Calculated results with some random noise added

## HfO2 (Pca21), La on Hf's site next to Zr on Hf's site
approximate HSE06 results
remark: the host may rearrange around La_Hf–Zr_Hf(+2); the host may rearrange around La_Hf(+2)
E_b (energy cost of separating the pair) for La_Hf²⁺ + Zr_Hf⁰ -> (La_Hf–Zr_Hf)²⁺: -0.24 eV